Estimates for ideal, clean interfaces

formula & theory & remark & W_sep [J/m^2] \\
\hline
rhombohedral PdCoO2(01-12)/hexagonal Ti(10-10) & ML-predicted r2SCAN+rVV10 & - & 4.79 \\
orthorhombic Pd7Se4(010)/tetragonal Mo2B(101) & ML-predicted r2SCAN+rVV10 & - & 3.77 \\
I4/mcm V5Si3(110) on Pm-3m TlBr(110) & ML-predicted r2SCAN+rVV10 & this method failed a lab check: work of separation & 1.44 \\
hexagonal MoN(10-10)/cubic YP(100) & ML-predicted r2SCAN+rVV10 & - & 1.63 \\
Fd-3m LiGa(111) on P63/mmc Ta2AlC(0001) & ML-predicted r2SCAN+rVV10 & - & 2.72 \\
face-centered cubic Al(110)/GdFeO3-type SrRuO3(010) & ML-predicted r2SCAN+rVV10 & - & 3.56 \\
Fm-3m NdTe(100) on Fdd2 Sr3P4(100) & ML-predicted r2SCAN+rVV10 & this method failed a lab check: work of separation & 0.81 \\
tetragonal Sn(100)/orthorhombic CrB(010) & ML-predicted r2SCAN+rVV10 & - & 3.21 \\
P-3m1 Mg3Sb2(10-11) on Immm Na2PtO2(001) & ML-predicted r2SCAN+rVV10 & - & 0.91 \\
face-centered cubic Au(111)/β-Ta2N(10-10) & ML-predicted r2SCAN+rVV10 & - & 3.15 \\
hexagonal AlN(0001)A/monoclinic V2O5(001) & ML-predicted r2SCAN+rVV10 & - & 1.3 \\
face-centered cubic Pd(100)/SnSe(100) (Pnma) & ML-predicted r2SCAN+rVV10 & this method failed a lab check: work of separation & 2.02 \\
tetragonal Mo2B(211)/tetragonal CuAu(001) & ML-predicted r2SCAN+rVV10 & - & 3.9 \\
L12 VRh3(100)/tetragonal MgSiAs2(001) & ML-predicted r2SCAN+rVV10 & this method failed a lab check: work of separation & 3.26 \\
cubic ZnAl2O4(100)/cubic Ge(100) & ML-predicted r2SCAN+rVV10 & - & 1.83 \\
monoclinic TiO(20-1)/orthorhombic Ba2PdF6(100) & ML-predicted r2SCAN+rVV10 & this method failed a lab check: work of separation & 1.55 \\
orthorhombic Pd3S(110)/orthorhombic GdScO3(001) & ML-predicted r2SCAN+rVV10 & this method failed a lab check: work of separation & 1.67 \\
pyrite-type PdAs2(110)/tetragonal BaNb4O6(001) & ML-predicted r2SCAN+rVV10 & - & 0.89 \\
Fm-3m Fe3Al(110) on Fm-3m K2SiF6(110) & ML-predicted r2SCAN+rVV10 & this method failed a lab check: work of separation & 0.45 \\
hexagonal MoS2(0001)/rhombohedral YI3(0001) & ML-predicted r2SCAN+rVV10 & - & 0.21 \\
cubic HfN(100)/rhombohedral KLaTe2(10-14) & ML-predicted r2SCAN+rVV10 & this method failed a lab check: work of separation & 0.84 \\
Sr(111) on YVO4(100) (zircon structure) & ML-predicted r2SCAN+rVV10 & this method failed a lab check: a work of adhesion's change between two substrates & 1.34 \\
Al(001) on Ti-ended Ti5Si3(10−11) (Mn5Si3 structure) & ML-predicted r2SCAN+rVV10 & this method has passed no lab check, and failed one on pairs that react & 3.05 \\
L12 PaIr3(100)/hexagonal NbSi2(0001) & ML-predicted r2SCAN+rVV10 & - & 5.09 \\